These calculated values have been blurred a little, so none is exact

1. monoclinic ZrO2 (P21/c), Ti on Zr's site next to a vacancy of Zr: approximate HSE06 (remark: the host may rearrange around Ti_Zr–v_Zr(-2); Ti_Zr–v_Zr can rearrange into a lower defect) Ec − ε(2−/4−) 3.59 eV
2. alpha-aluminum(III) oxide, defect pair of N incorporated on the O sublattice and N incorporated on the O sublattice: approximate HSE06 Ec − ε(−/2−) 4.27 eV
3. HfSiO4 (I41/amd), La on Hf's site next to N on O's site: approximate HSE06 pairing energy (neutral defects, positive means attraction) 0.78 eV
4. GaN (gallium mononitride), defect pair of the N vacancy and Si incorporated on the Ga sublattice: approximate HSE06 (remark: Si_Ga–v_N(+4) may not be converged) pairing energy ((Si_Ga–V_N)[4+] from Si_Ga[+] + V_N[3+], positive means attraction) -1.94 eV
5. monoclinic gallium sesquioxide, defect pair of the O vacancy and Li incorporated on the Ga sublattice: approximate HSE06 pairing energy ((Li_Ga–V_O)[2+] from Li_Ga[0] + V_O[2+], positive means attraction) 0.98 eV
6. C (Fd-3m), Cu migration by the interstitial mechanism, diamond-cubic, charge 0, unpaired electrons: 1: approximate r2SCAN migration barrier for 3D percolation 0.34 eV
7. InP (indium monophosphide), defect pair of Se incorporated on the P sublattice and O incorporated on the P sublattice: approximate HSE06 pairing energy ((O_P–Se_P)[2+] from O_P[+] + Se_P[+], positive means attraction) -0.18 eV
8. BN (boron nitride) (F-43m), Mg incorporated on the B sublattice: approximate HSE06 ε(0/−) − Ev 0.4 eV
9. Si (elemental silicon), defect pair of In at a substitutional site and In at a substitutional site: approximate HSE06 pairing energy ((In_Si–In_Si)[−] from In_Si[−] + In_Si[0], positive means attraction) 0.28 eV
10. m-hafnium(IV) oxide, defect pair of Lu incorporated on the Hf sublattice and C incorporated on the O sublattice: approximate HSE06 ε(2+/0) − Ev 3.32 eV
11. wurtzite AlN (P63mc), C on N's site next to Si on Al's site: approximate HSE06 pairing energy (neutral defects, positive means attraction) 5.13 eV
12. cubic Y2O3 (Ia-3), Si on Y's site next to Si on Y's site: approximate HSE06 (remark: the host may rearrange around Si_Y–Si_Y(+4)) pairing energy ((Si_Y–Si_Y)[4+] from Si_Y[2+] + Si_Y[2+], positive means attraction) -0.11 eV
13. Sc2O3 (Ia-3), Ge migration by the vacancy mechanism, bixbyite, on Sc's site, paired with a vacancy of Sc, charge -2: approximate HSE06 migration barrier for 3D percolation 2.6 eV
14. rutile tin(IV) oxide, diffusion of interstitial Ru, doubly positive: approximate HSE06 (remark: At the highest saddle the closed shell isn't the lowest electronic state; If the spin changes on the way, to 2 unpaired electrons, the barrier in r2SCAN could be as low as 1.88 eV) migration barrier for 3D percolation 2.69 eV
15. HfZrO4 (hafnium zirconate) (Pc), defect pair of W incorporated on the Hf sublattice and Si incorporated on the Hf sublattice, alloy with ordered site occupancy: approximate HSE06 (remark: some electrons of Si_Hf–W_Hf(-6) may be the host's own; Si_Hf–W_Hf(-6) may not be converged; the host may rearrange around Si_Hf–W_Hf(-6); some electrons of Si_Hf(-2) may be the host's own; some electrons of W_Hf(-4) may be the host's own) pairing energy ((Si_Hf–W_Hf)[6−] from Si_Hf[2−] + W_Hf[4−], positive means attraction) -0.38 eV
16. alpha-quartz silicon(IV) oxide, defect pair of the Si vacancy and P incorporated on the Si sublattice: approximate HSE06 (remark: P_Si–v_Si(-1) has rearranged away from the named sites; the host may rearrange around P_Si–v_Si(-1); the host may rearrange around v_Si(-2)) pairing energy ((P_Si–V_Si)[−] from P_Si[+] + V_Si[2−], positive means attraction) 3.48 eV
17. WSe2 (P63/mmc), Sb migration by the interstitial mechanism, bulk 2H, charge 0, unpaired electrons: 1: approximate HSE06 (remark: r2SCAN's barrier changed by -0.13 eV from the smaller supercell to the larger, so it may not be converged in the cell's size) Em in the (0 0 1) plane 0.66 eV
18. In2O3 (Ia-3), Zr migration by the vacancy mechanism, bixbyite, on In's site, paired with a vacancy of In, charge -2: approximate r2SCAN migration barrier for 3D percolation 2.58 eV
19. 4H-carborundum, defect pair of N incorporated on the C sublattice and F incorporated on the C sublattice: approximate HSE06 ε(0/−) − Ev 2.9 eV
20. zinc-blende SiGe, defect pair of the Ge vacancy and As incorporated on the Si sublattice, alloy with ordered site occupancy: approximate HSE06 (remark: As_Si–v_Ge(-1) can rearrange into a lower defect; v_Ge(-1) can rearrange into a lower defect) pairing energy (EF = Ev + Eg/2, positive means attraction) 1.59 eV
21. tetragonal strontium titanium trioxide, diffusion of interstitial As, triply positive: approximate r2SCAN (remark: At the highest saddle the closed shell isn't the lowest electronic state) migration barrier for 3D percolation 2.02 eV
22. orthorhombic yttrium(III) fluoride, diffusion of interstitial Ag, net charge 0, unpaired electrons: 1: approximate r2SCAN migration energy along [0 1 0] 0.8 eV
23. Ir (iridium), vacancy-mediated Ga diffusion on the Ir sublattice: approximate r2SCAN migration barrier for 3D percolation 2.74 eV
24. rutile titanium(IV) oxide, defect pair of the O vacancy and Nb incorporated on the Ti sublattice: approximate HSE06 (remark: sensitive to the host's soft mode) pairing energy (Fermi level at the host's own trapped electron's level, positive means attraction) -0.62 eV
25. sinoite (disilicon dinitride oxide), O antisite on the N site: approximate HSE06 (remark: some electrons of O_N(-3) may be the host's own) ε(−/3−) − Ev 5.89 eV
26. GaAs (gallium monoarsenide), defect pair of Si incorporated on the Ga sublattice and S incorporated on the As sublattice: approximate HSE06 ε(2+/+) − Ev 0.94 eV
27. GaSb (gallium(III) antimonide), diffusion of interstitial P, singly positive: approximate r2SCAN migration barrier for 3D percolation 0.36 eV
28. ZrSiO4 (I41/amd), Mn migration by the interstitial mechanism, zircon-type, charge +3, unpaired electrons: 4: approximate r2SCAN migration energy along [0 0 1] 1.03 eV
29. MgO (magnesium monoxide), defect pair of Na incorporated on the Mg sublattice and Li incorporated on the Mg sublattice: approximate HSE06 Ec − ε(−/2−) 5.37 eV